Approximate values: calculated results with some random noise added.

Next is GaAs0.0625P0.9375/GaAs0.25P0.75 on Al0.25Ga0.75P(001), where approximate HSE06 + SOC puts the E$_v$(GaAs$_{0.0625}$P$_{0.9375}$) - E$_v$(GaAs$_{0.25}$P$_{0.75}$) at 0.04 eV.
The short answer is that the approximate HSE06 + SOC E$_v$(InAs$_{0.4375}$P$_{0.5625}$) - E$_v$(In$_{0.625}$Ga$_{0.375}$As) for InAs0.4375P0.5625/In0.625Ga0.375As on InP(001) is about -0.20 eV.
The short answer is that the approximate HSE06 + SOC E$_v$(AlAs$_{0.875}$Sb$_{0.125}$) - E$_v$(Al$_{0.875}$Ga$_{0.125}$As) for the interface of AlAs$_{0.875}$Sb$_{0.125}$ with Al$_{0.875}$Ga$_{0.125}$As, pseudomorphic on GaAs(001) is 0.21 eV.
Within approximate dielectric-dependent hybrid + SOC, the E$_v$(PbZr$_{0.75}$Sn$_{0.25}$O$_3$) - E$_v$(La$_{0.5}$Bi$_{0.5}$ScO$_3$) for the interface of PbZr$_{0.75}$Sn$_{0.25}$O$_3$ with La$_{0.5}$Bi$_{0.5}$ScO$_3$, pseudomorphic on BaSnO$_3$(001) comes to 0.11 eV.
